Machine-learning estimates, not calculations

We ran ML-predicted HSE06 on Sn on Zr's site next to interstitial F in monoclinic ZrO2 and found that its binding energy for E_F pinned at the host's own trapped hole's level is -0.03 eV.
When Al on C's site next to interstitial vanadium (V, which isn't a vacancy) in 3C-SiC (F-43m) is calculated with ML-estimated HSE06, the binding energy E_b (Al_C′ + vanadium_i^• -> (Al_C–vanadium_i)^×, positive means attraction) is 1.31 eV.
We ran ML-predicted HSE06 on an interstitial Be atom paired with F at an interstitial site at nearest-neighbour distance in cubic BN and found that its pair binding energy for a Fermi level at mid-gap is 2.87 eV.
When a complex of Re replacing an Al atom and an Al vacancy in α-Al2O3 is calculated with ML-estimated HSE06, the binding energy (positive if they attract) (Re_Al(+2) + v_Al(-1) → Re_Al–v_Al(+1)) is 3.14 eV.
When Sr substituting for Sn as a nearest neighbour of Hf substituting for Sn in rutile SnO2 is calculated with ML-predicted HSE06, the binding energy, neutral complex from neutral partners is 0.52 eV.
We ran ML-estimated HSE06 on a nearest-neighbor pair of a F atom at an interstitial site and a N atom occupying an O site in β-Ga2O3 and found that its pair binding energy (N_O(+2) + F_i(0) → N_O–F_i(+2)) is 1.63 eV.
We ran estimated HSE06 on a nearest-neighbor pair of a Na interstitial and the O vacancy in bixbyite Y2O3 and found that its binding energy of the pair in charge state +1 is 0.47 eV.
We ran ML-estimated HSE06 on the 1NN complex of Y at a site normally held by Mo with one Li atom in an interstitial position in 2H-MoS2 (P63/mmc) and found that its E_B (neutral) is 1.93 eV.
We ran ML-estimated HSE06 on the B-on-Ga substitution paired with the Na-on-Ga substitution at nearest-neighbour distance in wurtzite GaN and found that its fixed-charge binding energy (q = +1) is 1.02 eV.
We ran ML-HSE06 on Ga on O's site next to W on Hf's site in hafnon, HfSiO4 and found that its pair binding energy for a Fermi level at the valence band's top is -2.12 eV.
When a complex of Ta replacing a La atom and a H atom at an interstitial site in hexagonal La2O3 is calculated with ML-HSE06, the binding energy of the neutral pair is 3.27 eV.
When a nearest-neighbor pair of a vacancy on the O site and Re replacing a Hf atom in monoclinic HfO2 is calculated with ML-HSE06, the energy lowering upon pairing, Re_Hf(-2) + v_O(0) → Re_Hf–v_O(-2) is 1.51 eV.